Surrogate-model predictions

{"formula": "Ac(100) (Fm-3m)/SiGe(110) (F-43m) interface", "xc": "estimated r2SCAN+rVV10", "remark": "this method failed a lab check: work of separation", "work of separation [J/m²]": 2.4}
{"formula": "P63/m Si3N4(0001) on R-3m KLaO2(0001)", "xc": "estimated r2SCAN+rVV10", "work of separation [J/m²]": 1.3}